# Estimates from a network trained on simulations for materials that may not exist (not first-principles results)

W(110) on CaMoO4(001) (scheelite structure) by ML-r2SCAN+rVV10 with HSE06 band edges → Φ_Bn 0.67 eV
monoclinic Sm2TeF4 (space group C2/c), F_Te–Te_F double antisite, charge: 0 by ML-r2SCAN meta-GGA → antisite pair formation energy (nearby sites) 2.99 eV
hexagonal CoRu3 (space group P-6m2) by ML-r2SCAN meta-GGA → orientation-averaged linear expansion coefficient α(300 K) 8.5 ppm/°C
cubic Mg2HfO4 (space group Fd-3m) by ML-r2SCAN meta-GGA → static dielectric constant 9.4